## Th14InCo7Se36 (#21)
ML-r2SCAN results
remark: without LO-TO splitting
highest-frequency Γ mode without LO–TO splitting: 251 cm⁻¹

## Rb2Zn2NiXe4F25 (P-1)
ML-r2SCAN+rVV10 results
remark: without LO-TO splitting
highest-frequency Γ mode without LO–TO splitting: 628 cm⁻¹

## RaYO2I (#63)
ML-r2SCAN results
remark: without LO-TO splitting
highest-frequency Γ mode without LO–TO splitting: 525 cm⁻¹

## K4Sr6Zn3P12 (#72)
ML-r2SCAN+rVV10 results
remark: without LO-TO splitting
highest-frequency Γ mode without LO–TO splitting: 473 cm⁻¹

## KAcSi(CN2)4 (#18)
ML-r2SCAN results
remark: without LO-TO splitting
highest-frequency Γ mode without LO–TO splitting: 2332 cm⁻¹

## SiMoO5 (#15)
ML-HSE06 results
remark: without LO-TO splitting
highest-frequency Γ mode without LO–TO splitting: 1109 cm⁻¹

## Ir2InGa2 (#194)
ML-r2SCAN results
remark: without LO-TO splitting
highest-frequency Γ mode without LO–TO splitting: 225 cm⁻¹

## H2CuP2O7 (#2)
ML-r2SCAN results
remark: without LO-TO splitting
highest-frequency Γ mode without LO–TO splitting: 3182 cm⁻¹